# A fitted model's guesses (not simulated directly)

Q: What does ML-r²SCANh give for Mg2LaTaO6 (space group Pc) (remark: without LO-TO splitting)?
A: The ω<sub>max</sub>(Γ) is 792 cm^-1.

Q: What does ML-RPBE give for a (110)-oriented MnNi<sub>4</sub>Be<sub>3</sub> surface (space group P4/mmm)?
A: The ΔE<sub>ads</sub>(OH) at the RPBE level is -0.8 eV.

Task: estimate the ML-r²SCAN+rVV10 with HSE06 band edges result for single-layer BiOI in contact with Cd (10-10) (remark: this method failed a lab check).
Answer: n-SBH -0.4 eV

Q: What does ML-r²SCAN+rVV10 give for bilayer GeNCl (remark: this method failed a lab check)?
A: The W<sub>sep</sub> is 0.21 J m⁻².